{"formula": "AlGaGe", "sg": "F-43m, cubic", "xc": "ML-DFT-r2SCAN", "plasma frequency [eV]": 2.76}
{"formula": "interface of GaAs1−xPx (x = 0.75) with GaAs1−xSbx (x = 0.75) (substrate: In0.25Ga0.75As(001))", "xc": "ML-HSE06 + spin-orbit coupling", "remark": "this method failed a lab check", "hole barrier from the first layer into the second [eV]": -0.85}
{"formula": "Sr3Ru on amorphous ZrO2", "xc": "ML-DFT-r2SCAN", "remark": "a learned potential made the glass", "unrelaxed work of separation [J/m²]": 2.85}
{"formula": "Si (111) with an IrSn overlayer, with Pt segregation", "xc": "ML-r²SCAN with HSE06 band edges", "remark": "this method failed a lab check", "electron barrier [eV]": 0.69}
{"formula": "KNa5O6", "sg": "Amm2, orthorhombic", "case": "Sn_K center", "xc": "ML-DD-RSH-CAM", "remark": "further charges may be stable", "transition level above valence band (0/-1) [eV]": 5.37}
{"formula": "Rh4Cu3Lu2Se8S4", "sg": "P1, triclinic", "case": "(311) surface plane", "xc": "an ML model of the study of adsorption in HSE06+D4 (starting from r²SCAN's structures)", "adsorption energy of H by HSE06+D4 [eV]": -0.60}
{"formula": "SiSe2", "sg": "P-3m1, trigonal", "case": "V_Se center", "xc": "ML-DD-RSH-CAM", "remark": "further charges may be stable", "transition level above valence band (+1/0) [eV]": 1.06}
{"formula": "GdMn6FeSiNi", "sg": "P4mm, tetragonal", "case": "(110) surface plane", "xc": "ML-r²SCAN+rVV10", "surface energy [J/m2]": 1.93}